Output of a DFT surrogate for known or invented materials (not simulated directly).

* calcium orthogermanate (P4/n, #85), T = 300 K: ML-r2SCAN κ_lat without phonon-isotope scattering 4.1 W/mK
* Er6NiBr10 (P-1), at 300 K: ML-r2SCAN+rVV10 κ_lat without phonon-isotope scattering 0.91 W/mK
* Cs2BiSb (P212121, #19), T = 300 K: ML-r2SCAN κ_lat without phonon-isotope scattering 0.269 W/mK
* Sr2GaGeN (P21/m, #11), T = 300 K: ML-r2SCAN+rVV10 κ_lat without phonon-isotope scattering 4.1 W/mK
* AgSbS2 (R-3), temperature: 300: ML-r2SCAN+rVV10 isotopically pure average lattice thermal conductivity at room temperature (r2SCAN, BTE) 0.56 W/mK
* Ga4CoGeTe4Se4 (P21), temperature: 300: ML-r2SCAN isotopically pure average lattice thermal conductivity at room temperature (r2SCAN, BTE) 3.10 W/mK
* Sr2LaAsO6 (Fm-3m), at 300 K: ML-r2SCAN κ_lat without phonon-isotope scattering 2.71 W/mK
* full-Heusler Na2TlSb: ML-r2SCAN isotopically pure average lattice thermal conductivity at room temperature (r2SCAN, BTE) 0.81 W/mK